At the ML-DFT (r2SCAN) level, Mn2AlGa3Fe2 (No. 139) shows an unscreened plasma frequency of 3.47 eV.
At the ML-DFT (r2SCAN) level, Al2Ga4Ir5 (No. 71) shows an unscreened plasma frequency of 4.74 eV.
According to ML-DFT (r2SCAN), Ni2CoSb (P4/mmm) has an unscreened plasma frequency of 3.18 eV.
According to ML-DFT (r2SCAN), Ti6ZnBi2 (No. 189) has a plasma energy ħω_p (r2SCAN) of 1.58 eV.
At the ML-DFT (r2SCAN) level, MnTi2Se6 (No. 162) shows an unscreened plasma frequency of 1.44 eV.
At the ML-DFT (r2SCAN) level, Ba8Ni2Ir3 (No. 12) shows an unscreened plasma frequency of 1.73 eV.
At the ML-DFT (r2SCAN) level, YMnIrGe2 (No. 119) shows an unscreened plasma frequency of 2.31 eV.
According to ML-DFT (r2SCAN), La3NbCo2Ru3 (No. 160) has an unscreened plasma frequency of 2.41 eV.